Compound; Theory; Remark; Predicted E_Tauc [eV]
a-Sb₂₀Te₃₅Se₄₅ (at.%); ML-r2SCAN with HSE06's shift; "a learned potential made the glass; this method failed a lab check"; 0.80